Surrogate-model predictions

Within estimated r²SCAN+rVV10, Pnma PtSi(101) on P63/mmc PdTe(0001) is found to have a work of separation (WoS) of 2.48 J/m2.

Imma BaPbO3(001) on Imma Zn2SnO4(010) [spinel (110)] was studied in estimated r²SCAN+rVV10, where its work of separation (WoS) equals 1.57 J/m2.

orthorhombic YF$_3$(010) covered by hexagonal YCu$_5$(0001) was studied in estimated r²SCAN+rVV10 (remark: this method failed a lab check: work of separation), where its work of separation (WoS) equals 0.73 J/m2.

Within estimated r²SCAN+rVV10, P-3m1 Ti2O(10-10) on I4/mcm CuAl2(101) is found to have a work of separation (WoS) of 3.52 J/m2.

Within estimated r²SCAN+rVV10, I4/mmm TiAl3(112) on P4/nmm InBi(102) is found to have a work of separation (WoS) of 1.16 J/m2.

Within estimated r²SCAN+rVV10, orthorhombic NbB(010) covered by orthorhombic HfSi$_2$(021) is found to have a work of separation (WoS) of 4.07 J/m2.

P-3m1 TiSe2(0001) on P21/m MoTe2(001) was studied in estimated r²SCAN+rVV10, where its work of separation (WoS) equals 0.37 J/m2.

orthorhombic MoO$_3$(100) covered by monoclinic SrAl$_4$O$_7$(110) was studied in estimated r²SCAN+rVV10, where its work of separation (WoS) equals 0.72 J/m2.

Within estimated r²SCAN+rVV10, tetragonal Ba$_3$SiO$_5$(110) covered by orthorhombic Zr$_3$AlN(001) (remark: this method failed a lab check: work of separation) is found to have a work of separation (WoS) of 1.95 J/m2.

P42/mnm MnF2(101) on Cmcm MgTi2O5(001) was studied in estimated r²SCAN+rVV10, where its work of separation (WoS) equals 1.07 J/m2.

the SrO(110) (rock salt structure)–Sr(001) interface was studied in estimated r²SCAN+rVV10 (remark: this method failed a lab check: a work of adhesion's change between two substrates), where its interfacial cleavage energy equals 1.13 J/m2.

Pnma Ni2Ge(100) on F-43m ZnTe(110) was studied in estimated r²SCAN+rVV10 (remark: this method failed a lab check: work of separation), where its work of separation (WoS) equals 1 J/m2.

orthorhombic CaAg(111) covered by D022 NbGa$_3$(001) was studied in estimated r²SCAN+rVV10, where its work of separation (WoS) equals 1.83 J/m2.

Within estimated r²SCAN+rVV10, Hf(0001) on PbF2(111) (fluorite structure) (remark: this method failed a lab check: a work of adhesion's change between two substrates) is found to have an interfacial cleavage energy of 2.48 J/m2.

cubic C(100) covered by hexagonal MoC(11-20) was studied in estimated r²SCAN+rVV10 (remark: this method failed a lab check: work of separation), where its work of separation (WoS) equals 4.86 J/m2.

hexagonal HfB$_2$(10-11) covered by hexagonal MoC(10-11) was studied in estimated r²SCAN+rVV10, where its work of separation (WoS) equals 3.68 J/m2.

P-4m2 InGaP2(100) [zincblende (110)] on P-4m2 AlInP2(112) [zincblende (110)] was studied in estimated r²SCAN+rVV10, where its work of separation (WoS) equals 1.95 J/m2.

orthorhombic Pd$_3$Te$_2$(010) covered by fcc Pt(100) was studied in estimated r²SCAN+rVV10, where its work of separation (WoS) equals 3.1 J/m2.

cubic GaP(110) covered by hexagonal Dy(0001) was studied in estimated r²SCAN+rVV10 (remark: this method failed a lab check: work of separation), where its work of separation (WoS) equals 2.52 J/m2.

P63/mmc Cd(10-10) on R-3c Al2O3(01-12) was studied in estimated r²SCAN+rVV10 (remark: this method failed a lab check: work of separation), where its work of separation (WoS) equals 0.62 J/m2.

Within estimated r²SCAN+rVV10, cubic K$_2$Pt(110) covered by hexagonal Ti(10-11) (remark: this method failed a lab check: work of separation) is found to have a work of separation (WoS) of 2.07 J/m2.

Within estimated r²SCAN+rVV10, the YB-terminated YB$_2$(11−21) (aluminium diboride structure)–Ce(111) interface (remark: this method has passed no lab check, and failed one on pairs that react) is found to have an interfacial cleavage energy of 2.71 J/m2.

Within estimated r²SCAN+rVV10, bcc Na(111) covered by hexagonal Co(10-10) is found to have a work of separation (WoS) of 1.61 J/m2.

Pnma PdSi(011) on Fm-3m SrO(100) was studied in estimated r²SCAN+rVV10 (remark: this method failed a lab check: work of separation), where its work of separation (WoS) equals 1.49 J/m2.

Within estimated r²SCAN+rVV10, Cmcm ZrSi2(001) on P6/mmm SrAg5(10-10) is found to have a work of separation (WoS) of 1.8 J/m2.

the SrO-terminated SrTiO$_3$(001) (cubic perovskite structure)–Re(0001) interface was studied in estimated r²SCAN+rVV10 (remark: this method failed a lab check: a work of adhesion's change between two substrates), where its interfacial cleavage energy equals 0.82 J/m2.

C2/m Ni3Sn4(100) on P6/mmm YSi2(11-20) was studied in estimated r²SCAN+rVV10, where its work of separation (WoS) equals 2.58 J/m2.

tetragonal Hf$_5$Te$_4$(110) covered by TaN(10-11) (P-62m) was studied in estimated r²SCAN+rVV10, where its work of separation (WoS) equals 1.66 J/m2.

cubic CsPbBr$_3$(110) covered by hexagonal Cd(10-10) was studied in estimated r²SCAN+rVV10 (remark: this method failed a lab check: work of separation), where its work of separation (WoS) equals 0.3 J/m2.

Within estimated r²SCAN+rVV10, Fm-3m Na2Se(111) on Pnma ThS2(001) is found to have a work of separation (WoS) of 0.63 J/m2.

Within estimated r²SCAN+rVV10, hexagonal MgB$_2$(10-11) covered by cubic La(111) is found to have a work of separation (WoS) of 2.4 J/m2.

the La-terminated La$_2$SiO$_5$(010) (X1 oxyorthosilicate structure)–Be(0001) interface was studied in estimated r²SCAN+rVV10 (remark: this method failed a lab check: a work of adhesion's change between two substrates), where its interfacial cleavage energy equals 0.89 J/m2.